Formula & Symmetry & System & Method & Remark & Result \\
\hline
InCd₁₂Na & No. 174 & - & ML-PBEsol & - & resistivity at 300 K 15.0 μΩ cm \\
PtS₂(0001) covered by Li₃P(101̄1) & - & - & ML-r²SCAN+rVV10 with HSE06 band edges & - & valence offset (film less substrate) 0.40 eV \\
HgCuMgGdSe₄ & No. 160 & - & ML-HSE06 & - & estimated band gap 1.07 eV \\
Si₂N₂O(100) covered by CaMg₂As₂(0001), lattice match 3 & - & - & ML-r²SCAN+rVV10 with HSE06 band edges & - & valence offset (film less substrate) 2.90 eV \\
RhCoSe₄ & No. 10 & - & ML-r²SCAN+rVV10 & - & bulk modulus 66 GPa \\
RuTaSe₄ & No. 31 & - & ML-r²SCAN+rVV10 & without LO-TO splitting & highest zone-center phonon frequency 290 cm⁻¹ \\
Mn₂Ca₃O₁₀ & No. 35 & (010) surface, from the bulk band edges & ML-HSE06 & - & ionization potential 7.33 eV \\
BiGaO₃(100) on Li₂CN₂(101) & - & - & ML-r²SCAN+rVV10 & this method failed a lab check & work of separation 0.90 J/m² \\
TaPd₂Te₃ homobilayer & - & - & ML-r²SCAN+rVV10 & this method failed a lab check & work of separation 0.367 J/m² \\
amorphous Zn46W24Sn16In14 oxide & - & - & ML-r²SCAN with HSE06's shift & a learned potential made the glass; this method failed a lab check & estimated Tauc gap 3.58 eV \\
Co₈Fe₉Y₂ & No. 12 & (203̄) surface & an ML model of the study of adsorption in HSE06 (starting from r²SCAN's structures) & - & adsorption energy of F by HSE06 -1.89 eV \\
KIr(CrO4)2 & C2/m & - & ML-r²SCAN & - & hole mass 2.02 m_e \\